Machine-learned estimates follow: all values approximate what the named method would give, and none is a calculation or measurement. Some random noise has been added.

Within ML-estimated HSE06, the binding energy (positive if they attract) (between neutral defects) for a pair made of a Pd dopant on an Al site and a Sr dopant on an Al site (PdAl–SrAl) in AlN (aluminium nitride) comes to 0.58 eV.
Property: relaxed work of separation (cost per unit area of detaching the film, with the impurity on the more favourable face); system: SrO-terminated cubic perovskite-structured SrTiO$_{3}$ (001) covered first with B at an areal density of 6.6 nm^-2 and then with Mo (110) (remark: this method failed a lab check: a work of adhesion's change between two substrates); ML-estimated r²SCAN+rVV10 value: 1.8 J/m^2.
For a Vac_{Zr}-Ga_{Si} pair in zircon-type ZrSiO4, the complex binding energy (neutral pair from neutral constituents, energy released on pairing) expected from ML-estimated HSE06 is 0.07 eV.
The ML-estimated r²SCAN+rVV10 result for the work of adhesion (energy per area to part the interface into relaxed surfaces, leaving the impurity where the energy is lower) of the Sb (0001)/bixbyite-structured Sc$_{2}$O$_{3}$ (110) junction incorporating 5.9 atoms/nm² of Al (remark: this method failed a lab check: a work of adhesion's change between two substrates) is 1.21 J/m^2.
[ML-estimated HSE06] The E<sub>bind</sub> (neutral defects, > 0 is attractive) for a Pd-on-Ge substitution complexed with a Ta interstitial defect in zinc blende Si<sub>0.5</sub>Ge<sub>0.5</sub> (ordered alloy structure) is 2.23 eV.
Evaluating the work of separation for the Ir (111)/wurtzite-structured ZnO (10$\bar{1}$0) interface after the addition of H impurities at 4.0e14 cm⁻² (remark: this method failed a lab check: a work of adhesion's change between two substrates) with ML-estimated r²SCAN+rVV10 gives about 1.88 J/m^2.
For a Ga-on-La substitution adjacent to a Fe-on-La substitution (Ga_La–Fe_La) in rhombohedral AlLaO3 (No. 167), the binding energy (positive if they attract) (between neutral defects) at the ML-estimated HSE06 level of theory is 0.80 eV.
